- BaPdAs (P213): ML-DFT-r2SCAN K0 65 GPa
- Ba3Ge6P2Se (P-1): ML-DFT-r2SCAN ħω_p 2.42 eV
- MgSe (F-43m), Fe on Mg's site: ML-r2SCAN with HSE06 band edges (remark: further charges may be stable) (0/1+) donor level above the valence band 1.26 eV
- orthorhombic Au₁₈In₁₉ (Ibam, orthorhombic): ML-r2SCAN+rVV10 K0 87 GPa